Calculated results with some random noise added

monoclinic HfO2, nearest-neighbour configuration of H at an interstitial site and the Ba_Hf substitutional defect by approximate HSE06 (remark: the host may rearrange around Ba_Hf–H_i(+1)) => +1/-1 level relative to the VBM 1.89 eV